compound & symmetry & theory & result \\
\hline
Rh1 V1 Zn4 & F-43m & ML-r2SCAN & plasma frequency 2.18 eV \\
Nb7VP8Se8 & Cmmm & ML-r²SCAN+rVV10 & plasma frequency 1.99 eV \\
As1 Fe1 Ni1 & P21/m & ML-r2SCAN & plasma frequency 2.53 eV \\
Ag9 Al2 Sr1 & I41/amd & ML-r2SCAN & plasma frequency 4.33 eV \\
Rh2Pd9Pt & P4/mmm & ML-r2SCAN & plasma frequency 5.40 eV \\
Si6 V1 W2 & C222 & ML-r2SCAN & plasma frequency 2.50 eV \\
La4 S3 & Cmmm & ML-r2SCAN & plasma energy in r2SCAN 2.98 eV \\
Mg2AuSn & P4/mmm & ML-r2SCAN & plasma frequency 8.77 eV \\
Au1 In2 Sn1 & P-3m1 & ML-r2SCAN & plasma frequency 7.06 eV \\
Ga1 Hf1 Ni2 Ti2 Zn4 & R3m & ML-r2SCAN & plasma frequency 2.54 eV \\
La7 Y6 & R-3m & ML-r2SCAN & plasma frequency 2.13 eV \\
Al12 Ru7 Sr2 & P-6 & ML-r2SCAN & plasma frequency 2.28 eV \\